Surrogate-model predictions

surrogate HSE06 run on zinc-blende GaAs, O on the As site next to Ti at a Ga site finished: binding energy (positive if they attract) (between neutral defects) = 0.94 eV
surrogate r2SCAN run on ZrO2 (P21/c), C migration by the vacancy mechanism, monoclinic, on Zr's site, paired with a vacancy of Zr, charge -4 finished: hopping barrier for long-range diffusion = 3.4 eV
ML-predicted HSE06 run on wurtzite GaN, Ga_N-W_Ga complex finished: reaction energy gain for Ga_N(+2) + W_Ga(+3) → Ga_N–W_Ga(+5) = -1.36 eV
ML-HSE06 run on α-quartz SiO2, Se-on-O substitution in the first coordination shell of Hf substituting for Si (remark: shallow levels aren't counted) finished: ε(+1/0) − E_V = 2.19 eV